Estimates for ideal, clean interfaces

We ran ML-predicted r2SCAN+rVV10 on cubic TiRe(110) covered by cubic MgPd(100) and found that its work of separation is 3.89 J/m².

We ran ML-predicted r2SCAN+rVV10 on Ru(0001) bonded to N-terminated Ta2N(11−21) (remark: this method has passed no lab check, and failed one on pairs that react) and found that its work of separation is 3.67 J/m².